Source of all values: a machine-learned model estimating the named method's output, not calculations or measurements. Some random noise has been added.

We consider one Co atom in an interstitial position attached to a vacancy with three S on neighbouring lattice sites in silicon (remark: all defects neutral), for which the ML-predicted HSE06 interstitial trapping energy is about 1.8 eV.
If ML-predicted HSE06 is used for the nearest-neighbour configuration of Ni on the B sublattice and an interstitial Cu atom in zinc-blende BAs, the resulting neutral-pair binding energy is 0.9 eV.
For the pair stabilization energy (energy saved by combining two neutral defects into a neutral complex) for the first-neighbour pair formed by Ga occupying one Mo site and interstitial Pd in bulk 2H-MoS2, the ML-predicted HSE06 value is 1.5 eV.
Question: For Se at a site normally held by Ge in the first coordination shell of a single N interstitial in SiGe (F-43m) (remark: all defects neutral), what is the binding energy in ML-predicted HSE06? Answer: about 1.9 eV.
Checked the ML-predicted r2SCAN bulk-to-interface segregation energy for Sn on a host lattice site at the junction of Hf3Ge2 and Si(001) (remark: an idealized interface) and got -0.35 eV.
We report the ML-predicted HSE06 pair binding energy (neutral charge states, negative if unbound) for a pair of adjacent defects in monolayer WSe2 comprising substitutional Ag on the W site and the Pd_W substitutional defect as 1.0 eV.
What does ML-predicted HSE06 give for the trapping energy (energy released when the neutral cluster binds one more neutral interstitial) of interstitial Nb attached to the Bi4V cluster in Si? 0.6 eV.
We consider the Ta (bcc)/SiGe(110) heterointerface hosting the In-on-Si substitution (remark: an idealized interface), for which the ML-predicted r2SCAN segregation energy (energy change on moving the dopant from inside the semiconductor to its most stable interface site) is -1.0 eV.
Modelling an extra Hf atom between lattice sites and substitutional La on neighbouring sites in Ge (Fd-3m) with ML-predicted HSE06, one finds that the pairing energy (isolated neutral defects minus neutral pair, positive if bound) is 2.2 eV.
The value we adopt for the ML-predicted r2SCAN bulk-to-interface segregation energy of P occupying one Si site in the interfacial region of LuSi/SiGe(001) (remark: an idealized interface) is about -0.1 eV.
Here the interfacial work of separation (both surfaces relaxed, impurity retained by the one that binds it more strongly) for Sb(0001)/CoSi2(110) (fluorite structure) with F at 0.43 monolayer coverage between film and substrate (remark: not checked against measurements) is given by ML-predicted r2SCAN as about 0.8 J/m².
